Estimates, from a fitted model

For each compound: ML-estimated enthalpy of formation from the elements [eV per atom]; ML-estimated shear modulus [GPa]; ML-estimated bulk modulus [GPa]
LiBrO3, -0.74, 19.4, 30.4
Na2Mn3Cu2SnP6, -0.42, 37.2, 61
Eu3ClO4, -3.31, 46.8, 105
EuBAs2, -0.65, 30.6, 58
HfGaSe, -1.03, 67, 114
MoBi2O5, -1.58, 38.8, 58
Ba2MgH6, -0.54, 27.6, 37.5
Hf0.96Ta0.04C0.935, -1.09, 192, 246
Sr3N2, -0.70, 27.1, 61
PH4WBr6, -0.47, 6.2, 11.4
TmRhO3, -2.52, 85, 203
Sn3Cd5F22, -2.54, 22.8, 47.1
Zr21Cd25, -0.19, 39.5, 90
H2Ge2O3, -1.19, 13.3, 17.7
Cmce K2Se2, -1.09, 8.5, 18.1
Mn2GeH2Se5, -0.47, 14.2, 29.6
KNSr2, -0.47, 5.7, 16.5
MnH4Cl2O5, -0.93, 9.8, 17.5
Hf5Sb7, -0.63, 51, 92
Fe3As, -0.13, 48.9, 121
CdRuO3, -1.22, 61, 198
Ba0.1Sr0.9GeO3, -2.63, 63, 121
VAg, 0.17, 50, 130
Fd-3m Cr2SnSe4, -0.60, 25.0, 61